Estimates for ideal, clean interfaces

With ML-estimated r2SCAN+rVV10, we obtain for Sr(001) on a delafossite-structured PtCoO2(11−20) substrate (remark: this method has passed no lab check, and failed one on pairs that react) a work of interfacial separation per unit area of 2.56 J m-2.
With ML-estimated r2SCAN+rVV10, we obtain for the orthorhombic BeO2H2(001)/cubic SnF3(100) interface an interface separation energy of 0.88 J m-2.